Machine-learning estimates, not calculations

Q: What does estimated r2SCAN give for P_Ta bound to a nearest-neighbour Ta vacancy in bcc Ta?
A: The activation energy for migration is 1.09 eV.

Task: estimate the ML-estimated HSE06 result for the first-neighbour pair formed by one Cu atom in an interstitial position and Ba at a site normally held by Al in α-Al2O3 (remark: shallow levels aren't counted).
Answer: energy of the 0/-2 transition below the conduction band bottom 0.66 eV

Task: estimate the ML-predicted HSE06 result for Mo on Ga's site next to S on O's site in beta-Ga2O3.
Answer: binding energy (positive if they attract) (Fermi level at the host's own trapped hole's level) -3.09 eV

Q: What does estimated HSE06 give for Mn on La's site next to S on O's site in hexagonal La2O3?
A: The pair binding energy at total charge +8 is 0.36 eV.